Learned estimates of DFT results for possibly hypothetical materials (not first-principles results):

| formula | symmetry | case | theory | remark | result |
|---|---|---|---|---|---|
| K3Ca2PuO6 | C2/m | (11-2)-oriented surface, from the bulk band edges | ML-r2SCAN | - | ionisation energy 3.53 eV |
| Hf2SnO6 | P-31m | (21-31)-oriented surface | ML-r2SCAN | - | γ_surf 1.36 J/m^2 |
| MnAlAsSe | R3m | (11-20)-oriented surface | ML-r2SCAN | - | ionisation energy 5.52 eV |
| GeH5C3N | P4mm | - | ML-r²SCAN+rVV10 | - | average electron effective mass 0.86 m_0 |
| MgZnO2 | Pna2_1 | - | ML-r2SCAN | - | static dielectric constant 7.0 |
| a-Si0.42Mg0.27La0.26Ti0.05O1.35N0.167 | - | - | ML-r2SCAN | a learned potential made the glass | energy of formation (E_form) -2.97 eV per atom |
| SrTeSe2 | Pm | bromine incorporated on the selenium sublattice | ML-DD-RSH-CAM | further charges may be stable | donor level (1+/0) above Ev 0.96 eV |
| CaSnO3/Ba0.5Pb0.5TiO3 interface (substrate: NdScO3(001)) | - | - | an ML model of a dielectric-dependent hybrid+SOC | this method failed a lab check | conduction-band edge of Ba0.5Pb0.5TiO3 above that of CaSnO3 -0.56 eV |
| CaAuSn | P-62m | - | ML-r2SCAN | - | bulk modulus K 69 GPa |
| In0.25Al0.1875Ga0.5625As/InP interface (substrate: GaAs(001)) | - | - | ML-HSE06+SOC | this method failed a lab check | conduction-band edge of InP above that of In0.25Al0.1875Ga0.5625As -0.13 eV |
| NiZrSnO6 | Pca2_1 | - | ML-r²SCAN+U | - | hole mass 3.5 m_0 |
| VAlO3 | P2_1/m | - | ML-r²SCAN+U | - | average electron effective mass 7.6 m_0 |
| palladous nitrate (Pd(NO3)2) | P2_1/c | gadolinium incorporated on the palladium sublattice | ML-HSE06 | further charges may be stable; 4f levels left out | donor level (1+/0) above Ev 2.02 eV |
| Al2O3(0001) (corundum type)–K(110) interface | - | - | ML-r²SCAN+rVV10 with HSE06 band edges | - | electron Schottky barrier 2.90 eV |
| Tl5V3O12 | Pmn2_1 | - | ML-r²SCAN+U | - | average electron effective mass 2.27 m_0 |
| a-Sn24La12Ge45Se19 | - | - | ML-r2SCAN | a learned potential made the glass | static dielectric constant 29.8 |